ML estimates for possibly hypothetical materials (not simulated directly)

ML-DFT-HSE06 predicts that thallium bismuth beryllium chloride (Tl4Bi2BeCl12) (#166) has a high-frequency dielectric constant of 3.9.
ML-r²SCAN and r²SCAN+rVV10 predicts that ordered Zr0.75Ti0.25Tl2Ag2S4 (#1) has a high-frequency dielectric constant of 7.2.
ML-DFT-HSE06 gives Cd5Te3Se2 (I-4m2) a high-frequency dielectric constant of 6.8.
ML-DFT-r2SCAN gives lithium copper selenide (LiCuSe) (#216) an electronic part of the relative permittivity at the r²SCAN level of 7.7.
ML-DFT-r2SCAN predicts that KBaInMoO6 (#216) has a high-frequency dielectric constant of 4.8.
ML-DFT-r2SCAN predicts that ordered In0.75Ga0.25P (#121) has an electronic part of the relative permittivity at the r²SCAN level of 10.
ML-DFT-r2SCAN predicts that Ca2CdGeAs2S8 (P-1) has a high-frequency dielectric constant of 5.8.
ML-r²SCAN and HSE06 predicts that perovskite RbCuF3 (#140) has a high-frequency dielectric constant of 2.4.
ML-HSE06, on the structure from r²SCAN predicts that rubidium vanadium oxide (Rb3V5O14) (#157) has an ε∞ (HSE06) of 3.7.
ML-DFT-r2SCAN gives CaSc2Si6O16 (#1) a high-frequency dielectric constant of 2.8.
ML-r²SCANh predicts that CdInAlGeAs4 (#7) has a high-frequency dielectric constant of 10.
ML-DFT-HSE06 predicts that CaCrGe2O6 (#14) has a high-frequency dielectric constant of 3.4.
ML-DFT-r2SCAN predicts that Na2SiH6 (#225) has an electronic part of the relative permittivity at the r²SCAN level of 3.0.
ML-DFT-HSE06 gives SrCr2Cu2Sn2HgS10 (#4) a high-frequency dielectric constant of 7.1.
ML-DFT-HSE06 gives Se4I2O15 (#1) a high-frequency dielectric constant of 3.5.
ML-DFT-r2SCAN gives La2O2(SO4) (C2/c) an electronic part of the relative permittivity at the r²SCAN level of 3.6.
ML-DFT-HSE06 predicts that TlMg2SbO6 (Fm-3m) has a high-frequency dielectric constant of 4.0.
ML-r²SCAN+U and HSE06 predicts that Ag2MgFeCl7 (C2/c) has a high-frequency dielectric constant of 3.7.
ML-DFT-r2SCAN gives HoYAl2O6 (Pmc21) a high-frequency dielectric constant of 3.8.
ML-DFT-r2SCAN predicts that AlGa2Fe3Ag6O12 (#82) has a high-frequency dielectric constant of 5.4.
ML-DFT-r2SCAN predicts that C12H8N6O2S (#15) has a high-frequency dielectric constant of 3.2.
ML-DFT-r2SCAN predicts that Ba3CeHf2O9 (P-3m1) has a high-frequency dielectric constant of 4.5.
ML-DFT-HSE06 gives Gd6Ag4Pd9S4O28 (#5) a high-frequency dielectric constant of 5.2.
ML-DFT-HSE06 predicts that CsCl-type BaSe has a high-frequency dielectric constant of 5.9.